Surrogate-model predictions

Formula  Functional  Remark  Ideal work of separation [J m⁻²]
P3121 IrGe4(10-11) on I4/mmm MoSi2(001)  estimated r2SCAN+rVV10  -  2.59
Fm-3m BaTe(100) grown on R-3m RbDyS₂(0001)  estimated r2SCAN+rVV10  -  0.16
P6₃/mmc PtSn(10-10) grown on R-3c Ni₃C(01-12)  estimated r2SCAN+rVV10  -  3.04
R-3m MoB₂(01-12) grown on Immm Rb₂PtS₂(011)  estimated r2SCAN+rVV10  this method failed a lab check: work of separation  1.01
R-3m GaGeTe(0001) on P-3m1 Nd2O2S(0001)  estimated r2SCAN+rVV10  -  0.41
Ba(110) on TaN-ended TaN(11−21) (ε-TaN structure)  estimated r2SCAN+rVV10  this method has passed no lab check, and failed one on pairs that react  1.98
Pm-3m VTc(110) grown on Pnma GdAlO₃(001)  estimated r2SCAN+rVV10  this method failed a lab check: work of separation  2.39
P6₃mc CdS(10-10) grown on P-3m1 SrMg₂As₂(10-11)  estimated r2SCAN+rVV10  -  0.7
Ccce AuSn₄(010) grown on P4/nmm NdOCl(001)  estimated r2SCAN+rVV10  this method failed a lab check: work of separation  0.25
Fm-3m CdO(100) on Pnnm FeP2(101)  estimated r2SCAN+rVV10  -  1.67
C2/m NbTe₂(20-1) grown on Fm-3m Cu(110)  estimated r2SCAN+rVV10  -  1.3
Im-3m Na(110) grown on Pm-3m MgAu(100)  estimated r2SCAN+rVV10  -  1.58